Machine-learning estimates, not calculations

- bulk 2H-MoS2, Re-on-Mo substitution next to Ti occupying one Mo site: ML-estimated HSE06 binding energy (positive if they attract) (between neutral defects) 1.28 eV
- zinc-blende CdTe, N at a site normally held by Te in the first coordination shell of P substituting for Te: ML-HSE06 complex binding energy with E_F at the valence band's top 0.6 eV
- sapphire (Al2O3), vacancy on the O site paired with a Cr interstitial: ML-predicted HSE06 binding energy for v_O(+1) + Cr_i(+2) → v_O–Cr_i(+3) 0.3 eV
- zinc-blende GaSb, single Sn atom replacing Ga next to a single Na interstitial: ML-estimated HSE06 binding energy (positive if they attract) (Sn_Ga(+1) + Na_i(+1) + 2 e⁻ → Sn_Ga–Na_i(0)) 0.02 eV